# Estimates from a network trained on simulations for materials that may not exist

We ran ML-r2SCAN meta-GGA on Pd4ZnAs [Pnma] and found that its shear elastic modulus is 34.0 GPa.
We ran ML-r2SCAN meta-GGA on the (Al_Au + Au_Al) defect complex in Cu<sub>3</sub>AuAl<sub>2</sub> [I4<sub>1</sub>/amd, tetragonal] (charge: 0) and found that its E<sub>f</sub> (close antisite pair) is 0.32 eV.
When Ag3Mg3Al2 [Pmm2] is calculated with ML-r2SCAN meta-GGA, the plasma energy is 6.44 eV.
When AlIn2O3F3 [R-3m] is calculated with ML-r2SCAN+rVV10, the heat of formation is -2.72 eV/atom.